According to ML-r2SCAN, Ta15In16 (R-3m, No. 166) has a ħω of the lowest plasmon of 15.0 eV.
According to ML-r2SCAN, Fe24Mn24Ti9Y3Nd2 (R3m, No. 160) has a ħω of the lowest plasmon of 12.1 eV.
According to ML-r2SCAN, Sn3Bi10P3 (P-62m, No. 189) has a ħω of the lowest plasmon of 14.5 eV.
At the ML-r2SCAN level, HgCa (P42/mcm, No. 132) shows a ħω of the lowest plasmon of 9.5 eV.
At the ML-r2SCAN level, Ni6NbBe6TaO4 (Cmcm, No. 63) shows a ħω of the lowest plasmon of 16.4 eV.
According to ML-r2SCAN, Sc4CPSe2 (P2/m, No. 10) has a ħω of the lowest plasmon of 1.4 eV.
According to ML-r2SCAN, ScNb3Mo8 (Cm) has a ħω of the lowest plasmon of 11.0 eV.
At the ML-r2SCAN level, Sn2In3 (Immm, No. 71) shows a ħω of the lowest plasmon of 11.9 eV.
According to ML-r2SCAN, AgRh3Sr4 (Pm, No. 6) has a ħω of the lowest plasmon of 6.9 eV.
According to ML-r2SCAN, Zn2RhLa8 (C2/m, No. 12) has a ħω of the lowest plasmon of 10.8 eV.
According to ML-r2SCAN, AgMg14La (P4/mmm, No. 123) has a ħω of the lowest plasmon of 10.6 eV.
At the ML-r2SCAN level, CrGa6In2 (P-3m1, No. 164) shows a ħω of the lowest plasmon of 13.5 eV.
According to ML-r2SCAN, Hf2AgAs3 (P4/mmm) has a ħω of the lowest plasmon of 17.6 eV.
According to ML-r2SCAN, Zn2Rh2Hf (P4/nmm, No. 129) has a ħω of the lowest plasmon of 13.3 eV.
At the ML-r2SCAN level, Ag3Mg2Sc2 (R-3m, No. 166) shows a ħω of the lowest plasmon of 10.7 eV.
At the ML-r2SCAN level, Ti5Ru4Al (P4/mmm) shows a ħω of the lowest plasmon of 12.6 eV.
According to ML-r²SCAN+U, Mo6Fe2O13 (C2/m, No. 12) has a ħω of the lowest plasmon of 12.6 eV.
According to ML-r2SCAN, PtGa4Mg (P6/mmm, No. 191) has a ħω of the lowest plasmon of 14.6 eV.
At the ML-r2SCAN level, Ba2SiSn8GePt3 (P-4m2, No. 115) shows a ħω of the lowest plasmon of 12.6 eV.
According to ML-r2SCAN, In2ZnCu5 (P4/mmm, No. 123) has a ħω of the lowest plasmon of 12.4 eV.
According to ML-r2SCAN, Al6Mg4Ba (P-6m2, No. 187) has a ħω of the lowest plasmon of 12.3 eV.
At the ML-r2SCAN level, In2Hf3Si4 (C2/m, No. 12) shows a ħω of the lowest plasmon of 16.8 eV.
According to ML-r2SCAN, HfScTi5Nb5 (Pmm2) has a ħω of the lowest plasmon of 11.0 eV.
At the ML-r2SCAN level, Au7Ga36V8Lu7 (P4/mmm, No. 123) shows a ħω of the lowest plasmon of 14.9 eV.